According to ML-r2SCAN + SOC, Ba$_{3}$Sb$_{2}$ (tribarium diantimonide) in Pnma has a conduction spin splitting coefficient α of 0.0000 eV Å.
According to ML-r2SCAN + SOC, PuY$_{3}$Ac$_{2}$S$_{9}$ in Pm has a conduction spin splitting coefficient α of 0.1109 eV Å.
At the ML-r2SCAN + SOC level, SrZn9AgP7 in P21/m shows a conduction spin splitting coefficient α of 0.0000 eV Å.
According to ML-r2SCAN + SOC, Nb$_{2}$BaNaO$_{5}$N in Cm has a conduction spin splitting coefficient α of 0.0705 eV Å.
According to ML-r2SCAN + SOC, InHfCCl$_{6}$F$_{3}$ in Pc has a conduction spin splitting coefficient α of 0.1065 eV Å.
At the ML-r2SCAN + SOC level, B$_{11}$H$_{8}$Br$_{2}$ in P-1 shows a conduction spin splitting coefficient α of 0.0000 eV Å.
At the ML-r2SCAN + SOC level, Pt$_{2}$PdBa$_{12}$Se$_{9}$ in P-1 shows a conduction spin splitting coefficient α of 0.0000 eV Å.
At the ML-r2SCAN + SOC level, C17H15BF2N2O2 in P-1 shows a conduction spin splitting coefficient α of 0.0000 eV Å.